Source of all values: a machine-learned model estimating the named method's output, not calculations or measurements. Some random noise has been added.

Going by ML-estimated HSE06, the binding energy of the complex (neutral defects, energy cost of separating the pair) for the (Cl_O–Sᵢ) defect complex in cubic scandium(III) oxide (#206) should be 3.0 eV.
Modelling a pair made of a tellurium substitutional and the cobalt interstitial in α-Ge with ML-estimated HSE06, one finds that the pairing energy (neutral pair from neutral constituents, positive if bound) is 0.8 eV.
The ML-estimated r²SCAN relaxed separation energy per unit area for SrVO3(110) covered first with 5.7e14 Si atoms per square centimetre and then with Al(001) (remark: not checked against measurements) is about 0.66 J m-2.
In the ML-estimated HSE06 description of the Al3InV cluster in diamond-cubic Ge (Fd$\bar{3}$m, no. 227), the total binding energy (energy released on assembling the neutral cluster from isolated neutral defects) is 2.6 eV.
In ML-estimated r2SCAN+rVV10, the work of separation (relaxed, with the impurity staying on whichever surface gives the lower energy) associated with an overlayer of Cu(111) on LaGaO3(100) with F impurities at 6.2e14 cm⁻² at the buried interface (remark: this method failed a lab check: a work of adhesion's change between two substrates) is 1.8 J m-2.
The ML-estimated r2SCAN+rVV10 data give the relaxed work of separation for NiAl(110) deposited over 3.7 O atoms per square nanometre on Ta-terminated Ta2B(001) (remark: this method has passed no lab check, and failed one on pairs that react) as about 2.4 J m-2.
ML-estimated r²SCAN | the Au_i defect where VSi2 (CrSi2 type) meets Si(110) (remark: an idealized interface) | dopant segregation energy | -2.75 eV
The ML-estimated r²SCAN bulk-to-interface transfer energy (dopant energy at the best interface site minus that in the semiconductor) for one Se atom in place of a host Si atom at the plane of contact between Zr and Si(111) (remark: an idealized interface) is -2.7 eV.
ML-estimated HSE06 puts the E_bind (neutral defects, energy released on pairing) for Pt on Zn's site next to interstitial B in ZnTe (F-43m) at 2.5 eV.
Modelling the Zr-N pair (Zr_Ga–N_i) in zincblende GaAs with ML-estimated HSE06, one finds that the binding energy (positive if they attract) (between neutral defects) is 2.5 eV.
Result for interstitial N at the Mo/Ge(001) interface (remark: an idealized interface), ML-estimated r²SCAN level, segregation energy per dopant atom: -2.1 eV.
Here the E_b (positive = bound) for neutral pair from neutral constituents for a defect pair of a native hafnium interstitial and a native oxygen interstitial in monoclinic hafnia (#14) is given by ML-estimated HSE06 as 5.37 eV.
With exchange and correlation described by ML-estimated HSE06, the binding energy (positive if they attract) (between neutral defects) for a platinum–aluminum defect pair (Pt_Si–Al_i) in zinc-blende SiGe (#216, an ordered alloy) is 2.06 eV.
Within the ML-estimated HSE06 approximation, the binding energy of the added interstitial for an interstitial Nb atom added to the vacancy-centred Ga4V cluster in diamond-cubic Ge (remark: all defects neutral) takes the value about 2.62 eV.
Property: segregation energy (minimum dopant energy over interface sites minus its energy within the semiconductor); system: interstitial B placed at the ZrPt3-on-SiGe(001) interface (remark: an idealized interface); ML-estimated r²SCAN value: -2.6 eV.
In the ML-estimated r2SCAN+rVV10 description of Rh(001) deposited over F at 1/4 monolayer coverage on rutile-type TiO2(110) (remark: this method failed a lab check: a work of adhesion's change between two substrates), the interfacial work of separation (both surfaces relaxed, impurity retained by the one that binds it more strongly) is 1.9 J m-2.
